The numbers that follow are not calculations or measurements: all are machine-learned estimates of what the specified method would give. Some random noise has been added.

Estimated film-substrate work of separation (including relaxation, with the impurity remaining on the surface where it is more stable) for a layer of Fe (110) on a substrate of rock salt-structured TiN (001) with S at 0.70 monolayer coverage sandwiched between them (remark: this method has passed no lab check, and failed one on pairs that react) (ML-estimated r²SCAN+rVV10): about 0.43 J/m2.
We report the ML-estimated r2SCAN meta-GGA work of separation after relaxation for Cu (001) in contact with TiSi-terminated Mn5Si3-structured Ti5Si3 (10-11) across an interface containing H impurities at 1.3e15 cm⁻² (remark: not checked against measurements) as 1.4 J/m2.
Our ML-estimated r2SCAN meta-GGA estimate of the relaxed adhesion energy (work per area to split the interface, minimized over which surface keeps the impurity) for the interface between W (110) and cubic perovskite-structured SrMoO3 (110) containing 12.4 atoms/nm² of S (remark: not checked against measurements) is about 0.8 J/m2.
Note that the ML-estimated r²SCAN+rVV10 interfacial work of separation (both surfaces relaxed, impurity retained by the one that binds it more strongly) for an overlayer of Al3Sc (111) on rock salt-structured ZrC (001) with H at an areal density of 6.8 nm^-2 at the buried interface (remark: this method has passed no lab check, and failed one on pairs that react) is about 1.46 J/m2.
Note that the ML-estimated r2SCAN meta-GGA relaxed work of separation for the Ru (0001)/Zr-terminated aluminium diboride-structured ZrB2 (0001) interface after the addition of 1.0e15 atoms/cm² of C (remark: not checked against measurements) is 5.2 J/m2.
The ML-estimated r²SCAN+rVV10 value of the relaxed adhesion energy (work per area to split the interface, minimized over which surface keeps the impurity) for the In (101)/Al2O3 (0001) (corundum type) interface after the addition of an amount of S equivalent to 1.17 ML (remark: this method failed a lab check: a work of adhesion's change between two substrates) is about 0.71 J/m2.
Note on the interface between Cd (0001) and B-terminated CuAl2-structured Mo2B (001) containing B at an areal density of 9.0 nm^-2 (remark: not checked against measurements): relaxed separation energy per unit area with ML-estimated r2SCAN meta-GGA is 1.2 J/m2.
